# Surrogate-model predictions (not calculations)

ML-r2SCAN with HSE06 band edges predicts that a Rh(S) center in Zn2SeS (space group P-4m2) (remark: further charges may be stable) has a (-/0) CTL below the CBM of 1.46 eV. ML-r²SCAN predicts that Au5Al9 (space group R-3m) has a DOS at the Fermi level of 0.283 per eV per atom. ML-r2SCAN+rVV10 gives Sr2PdSi3 (space group Pmm2) a plasmonic quality factor −ε_1/ε_2 at 633 nm of 0.01. ML-r²SCAN gives Sr2TbMn2CoSi6 (space group Pmma) a Young's modulus E of 146 GPa.